Surrogate-model predictions for possibly hypothetical materials (not simulated directly)

ML-DFT-r2SCAN run on SrBePF (space group P4/nmm) finished: vibrational free energy (50 K) = 51.5 meV/atom